Estimated by a model fitted to DFT

{"compound": "bixbyite In2O3", "system": "Li incorporated on the In sublattice paired with W incorporated on the In sublattice (Li_In–W_In)", "method": "surrogate HSE06", "remark": "shallow levels aren't counted", "transition level above valence band (+2/+1) [eV]": 0.36}
{"compound": "monoclinic ZrO2", "space_group": "P2_1/c, monoclinic", "system": "In incorporated on the Zr sublattice paired with Sb incorporated on the Zr sublattice (In_Zr–Sb_Zr)", "method": "ML-HSE06", "remark": "shallow levels aren't counted", "transition level above valence band (0/-2) [eV]": 3.74}
{"compound": "rhombohedral perovskite LaAlO3", "system": "Nb incorporated on the Al sublattice paired with Ti incorporated on the La sublattice (Nb_Al–Ti_La)", "method": "estimated HSE06", "binding energy (positive if they attract) (Nb_Al(+2) + Ti_La(0) → Nb_Al–Ti_La(+2)) [eV]": 0.35}
{"compound": "tetragonal SrTiO3", "space_group": "I4/mcm", "system": "B on Ti's site next to a vacancy of Ti", "method": "surrogate HSE06", "remark": "shallow levels aren't counted", "transition level below conduction band (0/-1) [eV]": 2.58}
{"compound": "4H-SiC", "system": "Cl incorporated on the C sublattice paired with Zn incorporated on the C sublattice (Cl_C–Zn_C)", "method": "ML-HSE06", "binding energy (positive if they attract) (Fermi level at the valence band's top) [eV]": -0.1}
{"compound": "zinc-blende SiGe", "space_group": "F-43m, cubic", "system": "Ga incorporated on the Ge sublattice paired with Lu incorporated on the Si sublattice (Ga_Ge–Lu_Si), chemically ordered alloy", "method": "ML-HSE06", "binding energy (positive if they attract) (between neutral defects) [eV]": 0.79}
{"compound": "InGaZnO4", "space_group": "P2/m", "system": "P migration by the interstitial mechanism, ordered crystalline, charge +3", "method": "ML-HSE06", "migration barrier [eV]": 1.63}
{"compound": "Si", "system": "K interstitial paired with a Si self-interstitial (K_i–Si_i)", "method": "ML-estimated HSE06", "binding energy (positive if they attract) (K_i(+1) + Si_i(-1) + e⁻ → K_i–Si_i(-1)) [eV]": 1.2}
{"compound": "GaN", "system": "Ni hopping between interstitial positions, q = +1", "method": "ML-r²SCAN", "migration barrier [eV]": 0.82}
{"compound": "m-HfO2", "system": "Te incorporated on the O sublattice paired with a Fe interstitial (Te_O–Fe_i)", "method": "estimated HSE06", "remark": "shallow levels aren't counted", "transition level above valence band (+4/+3) [eV]": 1.35}
{"compound": "tetragonal rutile SnO2", "system": "Te incorporated on the O sublattice paired with a missing Sn atom (Te_O–v_Sn)", "method": "ML-predicted HSE06", "remark": "shallow levels aren't counted", "transition level above valence band (+3/+2) [eV]": 1.12}
{"compound": "GaP", "system": "Ta hopping between interstitial positions, q = 0", "method": "surrogate HSE06", "migration barrier [eV]": 1.61}